Learned estimates of DFT results for real and hypothetical materials (not simulated directly).

Cs2La2Te3O (space group P3m1)
functional: ML-HSE06
estimated E_gap: 2.26 eV

YAg2GaS4 (space group P1)
functional: ML-HSE06 + SOC
electron band mass: 0.33 m_e

film of Mg2La on Ge(111)
functional: ML-r2SCAN with HSE06 band edges
remark: this method failed a lab check
n-type SBH: 0.45 eV

film of RhO2 on InAlAs2(001)
functional: ML-r2SCAN with HSE06 band edges
remark: this method failed a lab check
n-type SBH: 1.08 eV

SrHfO3/KTaO3 heterostructure (substrate: SrZrO3(001))
functional: an ML model of a dielectric-dependent hybrid + SOC
remark: this method failed a lab check
conduction band offset of KTaO3 with respect to SrHfO3: -2.36 eV

trigonal Sr3Si6O9N4 (space group P3), neutral vacancy on the O sublattice, O-rich
functional: ML-r2SCAN
formation energy: 5.62 eV

NiAl(110) on GaPO4(01−12) (berlinite structure)
functional: ML-r2SCAN+rVV10 with HSE06 band edges
n-type SBH: 2.31 eV

TaNiPt6 (space group Fmmm), (001) surface
functional: ML-RPBE
hydrogen adsorption energy calculated with the RPBE functional: -0.36 eV